# Output of a DFT surrogate for known or invented materials (not first-principles results)

Within ML-DFT-r2SCAN, intermetallic CuNi<sub>7</sub>Ir<sub>2</sub>Pd<sub>4</sub> in I4/mmm, no. 139 is found to have a Debye temperature (Θ<sub>D</sub>) of 382 K.
Within ML-DFT-r2SCAN, intermetallic Na<sub>3</sub>Au<sub>2</sub>Ga in P4/mmm, no. 123 is found to have a Debye temperature (Θ<sub>D</sub>) of 176 K.
SPt<sub>3</sub> in P4/mmm, no. 123 was studied in ML-DFT-r2SCAN, where its Debye temperature (Θ<sub>D</sub>) equals 236 K.
Within ML-DFT-r2SCAN, Hf<sub>4</sub>B<sub>2</sub>N in C2/m, no. 12 is found to have a Debye temperature (Θ<sub>D</sub>) of 442 K.
Within ML-DFT-r2SCAN, intermetallic LaHf<sub>6</sub>Al<sub>2</sub>Au<sub>9</sub> in I-4, no. 82 is found to have a Debye temperature (Θ<sub>D</sub>) of 207 K.
Within ML-DFT-r2SCAN, intermetallic YInPdZn in F-43m, no. 216 is found to have a Debye temperature (Θ<sub>D</sub>) of 233 K.
Within ML-r²SCAN+U, magnesium chromium tantalum oxide (Mg<sub>2</sub>CrTa<sub>2</sub>O<sub>8</sub>) in P-1, no. 2 is found to have a Debye temperature (Θ<sub>D</sub>) of 442 K.
Within ML-DFT-r2SCAN, intermetallic Al<sub>2</sub>PdGa<sub>3</sub> in P6<sub>3</sub>/mmc, no. 194 is found to have a Debye temperature (Θ<sub>D</sub>) of 281 K.